## orthorhombic InS (010)/cubic Li2S (110) heterojunction
ML-r2SCAN+rVV10 with HSE06 band edges results
valence band discontinuity ΔEv (positive if higher in InS): 0.94 eV

## orthorhombic ScAlN2 (100) [wurtzite (11-20)]/trigonal CaZn2As2 (0001) heterojunction
ML-r2SCAN+rVV10 with HSE06 band edges results
valence band discontinuity ΔEv (positive if higher in ScAlN2): -1.64 eV

## I-42m Cu2CdSnS4(001) on R-3m KLaS2(10-14)
ML-r2SCAN+rVV10 with HSE06 band edges results
valence band discontinuity ΔEv (positive if higher in Cu2CdSnS4): 0.74 eV

## tetragonal SrO2 (001)/orthorhombic MgSiN2 (100) heterojunction
ML-r2SCAN+rVV10 with HSE06 band edges results
valence band discontinuity ΔEv (positive if higher in SrO2): -0.88 eV

## Fm-3m RbF(100) on P4/n SrBr2(001)
ML-r2SCAN+rVV10 with HSE06 band edges results
valence band discontinuity ΔEv (positive if higher in RbF): -2.04 eV

## orthorhombic ScAlN2 (110) [wurtzite (10-10)]/cubic Cu3TaSe4 (110) heterojunction
ML-r2SCAN+rVV10 with HSE06 band edges results
valence band discontinuity ΔEv (positive if higher in ScAlN2): -0.60 eV

## cubic Xe (111)/cubic BaSnO3 (100) heterojunction
ML-r2SCAN+rVV10 with HSE06 band edges results
valence band discontinuity ΔEv (positive if higher in Xe): -1.45 eV

## hexagonal GaN (11-20)/rhombohedral CaPtF6 (01-12) heterojunction
ML-r2SCAN+rVV10 with HSE06 band edges results
valence band discontinuity ΔEv (positive if higher in GaN): 2.06 eV

## tetragonal Sr4P2O (101)/orthorhombic YAlO3 (001) heterojunction
ML-r2SCAN+rVV10 with HSE06 band edges results
valence band discontinuity ΔEv (positive if higher in Sr4P2O): 3.25 eV

## zircon-type TbAsO4 (110)/monoclinic As2S3 (010) heterojunction
ML-r2SCAN+rVV10 with HSE06 band edges results
remark: 4f levels left out
valence band discontinuity ΔEv (positive if higher in TbAsO4): -2.66 eV

## orthorhombic SrHfO3 (001)/cubic PbSe (100) heterojunction, fit 2
ML-r2SCAN+rVV10 with HSE06 band edges results
valence band discontinuity ΔEv (positive if higher in SrHfO3): -3.04 eV

## cubic Xe (100)/cubic LiBr (100) heterojunction
ML-r2SCAN+rVV10 with HSE06 band edges results
valence band discontinuity ΔEv (positive if higher in Xe): -0.96 eV